To the reader: each result here is what a machine-learned model estimates the named functional would give, not a calculation or measurement. Some random noise has been added.

Method: estimated HSE06; property: neutral complex binding energy; structure: a defect pair in Si (Fd-3m) with a substitutional Re atom next to the H-on-Si substitution; value: 2.4 eV.
The table lists the estimated HSE06 defect binding energy (pair and separate parts all uncharged, positive means bound) for the Ti_i defect trapped at the V_Ga defect in In0.5Ga0.5As, with In and Ga in alternate (001) planes (the real alloy is mostly random) as 3.84 eV.
For a system consisting of a pair of adjacent defects in SiGe (F-43m) comprising substitutional C on the Si site and the B-on-Si substitution, the estimated HSE06 pair binding energy (neutral charge states, negative if unbound) is -0.36 eV.
In this work, the defect-pair binding energy for Li at a site normally held by Zr and a single O vacancy side by side in monoclinic ZrO2 (remark: all defects neutral) at the estimated HSE06 level is about 7.16 eV.
Density functional theory with estimated r2SCAN puts the relaxed separation energy per unit area for anti-rutile-type Ti2N(111) covered first with 2.3 atoms/nm² of H and then with Bi(0001) (remark: not checked against measurements) at 0.44 J/m2.
For the Ca_Mo substitutional defect in the first coordination shell of a single Hf adatom in monolayer MoSe2, the binding energy (separated minus paired, all defects neutral) at the estimated HSE06 level of theory is 4.86 eV.
In this work, the segregation energy for interstitial Nb at the boundary between Ge(110) and a film of MoSi2 (remark: an idealized interface) at the estimated r2SCAN level is about -2.17 eV.
The predicted segregation energy (best interface site versus semiconductor bulk, negative values favour pile-up) for substitutional Te at the interface of ScGe on Si(110) (remark: an idealized interface), using estimated r2SCAN, is -2.6 eV.
With exchange and correlation described by estimated r2SCAN, the segregation energy (negative when the best interface site is more stable than a site inside the semiconductor) for an interface between NiB (relaxed from COD 9008947) and Ge(110) containing substitutional Si on the Ge site (remark: an idealized interface) is -0.54 eV.
Going by estimated r2SCAN, the bulk-to-interface transfer energy (dopant energy at the best interface site minus that in the semiconductor) for one Ag atom in an interstitial position at the junction of ZrPt3 and Si(111) (remark: an idealized interface) should be -2.34 eV.
Applied to interstitial Zr in the first coordination shell of In on the Ge sublattice in SiGe (remark: all defects neutral), estimated HSE06 gives the defect-defect binding energy as 1.96 eV.
Going by estimated HSE06, the incremental interstitial binding energy for a vacancy whose nearest neighbours include three Ga in Ge after capturing B at an interstitial site (remark: all defects neutral) should be 5.4 eV.
The relaxed film-substrate work of separation for the interface between In(101) and fluorite-type NiSi2(110) containing O at a dose of 4.9e14 cm^-2 (remark: this method has passed no lab check, and failed one on pairs that react), according to estimated r2SCAN+rVV10, is 1.0 J/m².
Our estimated HSE06 estimate of the trap binding energy (last interstitial only, all species neutral, positive if trapped) for an extra Co atom between lattice sites held at the dopant-decorated vacancy Sb2V in Si is about 2.7 eV.
Estimated HSE06 trapping energy (energy released when the neutral cluster binds one more neutral interstitial) for H at an interstitial site bound to the vacancy-centred AsV cluster in Ge (Fd-3m): 2.3 eV.
Here the binding energy (neutral pair relative to its separate neutral parts, positive if bound) for the 1NN complex of Ti at a site normally held by Ga with a single N interstitial in Ga2O3 (C2/m) is given by estimated HSE06 as 2.5 eV.
Note on the AuSn/Si(001) interface with the S interstitial (remark: an idealized interface): segregation energy (best interface site versus semiconductor bulk, negative values favour pile-up) with estimated r2SCAN is about -4.08 eV.
